| crystal | symmetry | system | functional | surface energy per unit area [J/m^2] |
|---|---|---|---|---|
| ScSi2 | P4332 | (310) facet | ML-r2SCAN | 1.05 |
| Ba2Ca4Mg3N6 | I4/mmm | (101) facet | ML-r²SCAN+rVV10 | 0.95 |
| CuV2O6 | P-1 | (100) facet | ML-r²SCAN+U+rVV10 | 0.65 |
| AgPdMg4 | I4/mcm | (105) facet | ML-r²SCAN+rVV10 | 1.12 |
| BaSr2ZnO4 | Cmcm | (001) facet | ML-r2SCAN | 0.82 |
| W3I7 | P21/c | (111) facet | ML-r2SCAN | 0.07 |
| Co2I3Br3 | C2 | (110) facet | ML-r2SCAN | 0.07 |
| La5Cu6 | C2/m | (001) facet | ML-r2SCAN | 0.74 |
| WMoSi4 | P4/mmm | (102) facet | ML-r2SCAN | 2.51 |
| ScCu | Pm-3m | (111) surface | ML-r²SCAN+rVV10 | 1.76 |
| MgCdZn2Se4 | P4/mbm | (210) facet | ML-r2SCAN | 0.48 |
| TiAu2Si2 | I4/mmm | (105) facet | ML-r2SCAN | 0.71 |